Estimated by a model fitted to DFT

Compound & Space group & Case & Theory & Remark & Result \\
\hline
c-BN & - & substitutional antimony impurity at the boron site complexed with the beryllium interstitial & estimated HSE06 & shallow levels aren't counted & (0/1-) acceptor level above the valence band 5.44 eV \\
alpha-Al2O3 & R-3c & C on O's site next to S on O's site & ML-predicted HSE06 & shallow levels aren't counted & (6+/4+) transition level above the valence band 0.89 eV \\
zinc-blende ZnSe & F-43m & As on Zn's site next to P on Zn's site & surrogate HSE06 & shallow levels aren't counted & (2+/1+) double donor level above the valence band 1.29 eV \\
4H-SiC & P63mc & F on C's site next to W on C's site & ML-HSE06 & - & association energy (F_C (q = +3) + W_C (q = +2) -> (F_C-W_C) (q = +5), positive = bound) -1.75 eV \\